Properties predicted by machine learning for known or invented materials:

ML-r2SCAN meta-GGA run on CaCu10Ti2 (Fmmm), (111) surface finished: work function Φ = 3.83 eV